| crystal | symmetry | functional | estimated energy gap [eV] |
|---|---|---|---|
| tetragonal F8NiXe | P422 | ML-HSE06 | 3.55 |